# Surrogate-model predictions for known or invented materials (not simulated directly)

Ca$_{5}$Mg$_{2}$AgBi$_{5}$ [No. 57] by ML-r2SCAN+rVV10 -> shear modulus 25.5 GPa
Fe$_{2}$Te$_{2}$O$_{9}$ [No. 14], Cl-on-O substitution (ClO) by ML-r2SCAN with HSE06 band edges (remark: further charges may be stable) -> charge-state transition level (+1/0) referenced to the VBM 2.75 eV
HgCo(SCN)$_{4}$ (cobalt mercury thiocyanate) [No. 82] by ML-DFT-r2SCAN -> bulk modulus B$_{0}$ 9.2 GPa
TiSn$_{2}$Po$_{9}$O$_{24}$ [No. 2], missing Po atom (VPo) by ML-DFT-HSE06 (remark: further charges may be stable) -> charge-state transition level (+1/0) referenced to the VBM 0.89 eV
In$_{0.5625}$Ga$_{0.4375}$As$_{0.5625}$P$_{0.4375}$/InAlP (31.25% In) on InP(001) by ML-HSE06 + spin-orbit coupling (remark: this method failed a lab check) -> conduction band lineup (In$_{0.3125}$Al$_{0.6875}$P measured from In$_{0.5625}$Ga$_{0.4375}$As$_{0.5625}$P$_{0.4375}$) 0.33 eV
a-Ga$_{27}$Sb$_{19}$Se$_{44}$S$_{10}$ by an ML model of a learned potential -> dens. 4.83 g/cm³
Ca(111) on TiAl-ended Ti3AlC(001) (antiperovskite structure) by ML-r2SCAN+rVV10 (remark: this method failed a lab check) -> ideal work of separation 1.59 J m⁻²
TiCrSi$_{4}$ [No. 3], (021) facet by ML-DFT-r2SCAN -> work function 4.48 eV
Fe(110) on NaF(001) (rock salt structure) by ML-r2SCAN+rVV10 with HSE06 band edges -> electron Schottky barrier 3.39 eV
Ca4Tl2Sb2WO7 [Cc], O vacancy, in the growth that favours it most by ML-r2SCAN+rVV10 with HSE06 band edges (remark: further charges may be stable) -> midgap formation energy 1.56 eV
B11O15P [P1], interstitial O by ML-r2SCAN with HSE06 band edges (remark: further charges may be stable) -> charge-state transition level (+1/0) referenced to the VBM 0.60 eV
CsCaWReO$_{8}$ [No. 156] by ML-DFT-r2SCAN -> average electron effective mass 6.6 m0
WO$_{3}$ (001) deposited on Cu$_{2}$CdSiTe$_{4}$ (001) by ML-r2SCAN+rVV10 (remark: this method failed a lab check) -> ideal work of separation 0.43 J m⁻²
Ba$_{2}$YInTe$_{5}$ [No. 36], (110) facet, from the bulk band edges by ML-r2SCAN+rVV10 -> IP 5.15 eV
amorphous Nb34Te35Se31 by ML-r2SCAN+rVV10 (remark: a learned potential made the glass) -> dens. 5.55 g/cm³
ordered Ta$_{0.875}$Nb$_{0.125}$Ir$_{3}$ [No. 117], Ir–Ta antisite pair, charge: 0 by ML-DFT-r2SCAN -> total energy change on exchanging the positions of two nearby atoms 2.36 eV